Machine-learning estimates, not calculations

formula & functional & remark & work of separation [J m⁻²] \\
\hline
P-3m1 Co2AlSi2(0001) grown on Fm-3m Pt(100) & surrogate r2SCAN+rVV10 & - & 4.64 \\
P63/mcm Ti5Si3(10-10) grown on Pm-3m NbRh3(100) & surrogate r2SCAN+rVV10 & - & 5.11 \\
C2/m BaBiO3(010) grown on F-43m LiAlSi(110) & surrogate r2SCAN+rVV10 & - & 2.77 \\
Cmcm Pd3S(001) grown on R-3m Sb2Te3(0001) & surrogate r2SCAN+rVV10 & this method failed a lab check: work of separation & 1.32 \\
Zn(0001) on top of MgSiN2(100) & surrogate r2SCAN+rVV10 & this method failed its lab check & 1.4 \\
P63/mcm Y5Ge3(0001) on P63/mmc Zr(0001) & surrogate r2SCAN+rVV10 & - & 2.78 \\
P-3m1 BaMg2Bi2(10-11) grown on I41/a CaZnF4(101) & surrogate r2SCAN+rVV10 & - & 1.08 \\
Pm-3m KMgH3(110) grown on Fm-3m AgCl(100) & surrogate r2SCAN+rVV10 & - & 0.77 \\
Fm-3m HoAs(100) grown on Cmcm Nb2B3(010) & surrogate r2SCAN+rVV10 & - & 2.3 \\
P-3m1 TiSe2(0001) grown on Imma BaAg2(011) & surrogate r2SCAN+rVV10 & - & 1.17 \\
P213 PtAl(110) on R-3m Bi(01-12) & surrogate r2SCAN+rVV10 & - & 1.8 \\
I4/m Ti5Te4(100) grown on Pm-3m TmIn3(110) & surrogate r2SCAN+rVV10 & - & 1 \\
Fd-3m NdMg2(111) grown on P63/mmc Ta3AlC2(0001) & surrogate r2SCAN+rVV10 & - & 3.18 \\
P6/mmm LaCu2(10-11) grown on Pm-3m SrTl(110) & surrogate r2SCAN+rVV10 & - & 1.49 \\
I4/mmm VNi3(001) grown on Pa-3 RuS2(100) & surrogate r2SCAN+rVV10 & this method failed a lab check: work of separation & 3.41 \\
P6322 Ni3N(0001) on P4/nmm LaOF(100) & surrogate r2SCAN+rVV10 & this method failed a lab check: work of separation & 1.07 \\
Fm-3m NaCl(110) grown on Pnma La2TiO5(001) & surrogate r2SCAN+rVV10 & - & 0.83 \\
I4/mcm Hf2Ge(112) grown on P6/mmm LaZn5(0001) & surrogate r2SCAN+rVV10 & - & 3.55 \\
Im-3m W(111) grown on P6322 BaAl2O4(0001) & surrogate r2SCAN+rVV10 & this method failed a lab check: work of separation & 1.93 \\
Cmcm ScGe(001) grown on I-42d AgGaS2(110) & surrogate r2SCAN+rVV10 & this method failed a lab check: work of separation & 1.52 \\
Pm-3n Cr3Si(110) on Fm-3m ScS(100) & surrogate r2SCAN+rVV10 & - & 2.99 \\
Fm-3m Na2O(110) grown on Cmc21 ZrGeTe4(010) & surrogate r2SCAN+rVV10 & - & 0.55 \\
Fm-3m TaC(100) grown on C2/m Sr2Ru3O10(10-1) & surrogate r2SCAN+rVV10 & - & 2.79 \\
P-3m1 Sm2O2Se(01-11) on P3121 Se(10-10) & surrogate r2SCAN+rVV10 & - & 0.36 \\
Ni(111) on top of LiGaO2(010) & surrogate r2SCAN+rVV10 & this method failed a lab check: a work of adhesion's change between two substrates & 1.58 \\
P63mc Ru7B3(0001) on P-3m1 Er2O2Se(0001) & surrogate r2SCAN+rVV10 & this method failed a lab check: work of separation & 2.14 \\
P-6m2 WN(10-10) grown on Pmmn Cu3Sn(021) & surrogate r2SCAN+rVV10 & - & 1.1 \\
Na(110) on In2O3(11−20) (corundum structure) & surrogate r2SCAN+rVV10 & this method failed a lab check: a work of adhesion's change between two substrates & 1.49 \\
TiAl(101) on top of Ta-terminated tungsten carbide-type TaN(10−12) & surrogate r2SCAN+rVV10 & this method has passed no lab check, and failed one on pairs that react & 3.56 \\
I4/mmm In(001) grown on R-3m YOF(0001) & surrogate r2SCAN+rVV10 & this method failed a lab check: work of separation & 0.28 \\
Im-3m Cr(110) grown on R-3m Bi3Se4(0001) & surrogate r2SCAN+rVV10 & - & 2.43 \\
Fd-3m Ge(111) grown on Cmce LaOS(110) & surrogate r2SCAN+rVV10 & - & 0.95 \\